amorphous InSe (atomic ratio In:Se = 26:74); ML-r²SCAN+rVV10 (remark: a learned potential made the glass); mass per unit volume 5.11 g/cm³
amorphous Zr–Si–Nb–O (18.9 at.% Zr, 9.5 at.% Si, 4.2 at.% Nb and 67.4 at.% O); ML-r²SCAN+rVV10 (remark: a learned potential made the glass); mass per unit volume 4.43 g/cm³
amorphous GeTeSe (atomic ratio Ge:Te:Se = 24:17:59); ML-r²SCAN+rVV10 (remark: a learned potential made the glass); mass per unit volume 4.44 g/cm³
amorphous Hf–Pb–Al–O–N (21.5 at.% Hf, 17 at.% Pb, 2 at.% Al, 52.3 at.% O and 7.1 at.% N); ML-r²SCAN+rVV10 (remark: a learned potential made the glass); mass per unit volume 8.68 g/cm³
amorphous Ge54Zr8Sn4Te34; ML-r²SCAN+rVV10 (remark: a learned potential made the glass); mass per unit volume 5.52 g/cm³
amorphous Hf77Mg19Sc4 oxide; ML-r²SCAN+rVV10 (remark: a learned potential made the glass); mass per unit volume 8.50 g/cm³
amorphous CoTa (atomic ratio Co:Ta = 94:6); ML-r²SCAN+rVV10 (remark: a learned potential made the glass); mass per unit volume 9.70 g/cm³
amorphous In–Zn–Sn–O (24.2 at.% In, 8.9 at.% Zn, 7.3 at.% Sn and 59.7 at.% O); ML-r²SCAN+rVV10 (remark: a learned potential made the glass); mass per unit volume 6.64 g/cm³
amorphous Zn–Ga–Zr–O (18.3 at.% Zn, 13.3 at.% Ga, 10 at.% Zr and 58.3 at.% O); ML-r²SCAN+rVV10 (remark: a learned potential made the glass); mass per unit volume 5.38 g/cm³
amorphous Co39Fe26Hf35; ML-DFT-r2SCAN (remark: a learned potential made the glass); mass per unit volume 11.48 g/cm³
amorphous Sn–Si–B–O (17.7 at.% Sn, 12.6 at.% Si, 3.7 at.% B and 66 at.% O); ML-r²SCAN+rVV10 (remark: a learned potential made the glass); mass per unit volume 4.40 g/cm³
amorphous Ta13Sn11Se76; ML-r²SCAN+rVV10 (remark: a learned potential made the glass); mass per unit volume 5.35 g/cm³
amorphous Sb46Sr29Al25 oxide; ML-r²SCAN+rVV10 (remark: a learned potential made the glass); mass per unit volume 4.86 g/cm³
non-crystalline Si0.5Te0.33Sb0.17; ML-r²SCAN+rVV10 (remark: a learned potential made the glass); mass per unit volume 4.35 g/cm³
amorphous AgMgSe (atomic ratio Ag:Mg:Se = 7:6:87); ML-r²SCAN+rVV10 (remark: a learned potential made the glass); mass per unit volume 4.63 g/cm³
amorphous Te–In–Si–O (16.4 at.% Te, 13.9 at.% In, 5.3 at.% Si and 64.3 at.% O); ML-r²SCAN+rVV10 (remark: a learned potential made the glass); mass per unit volume 5.51 g/cm³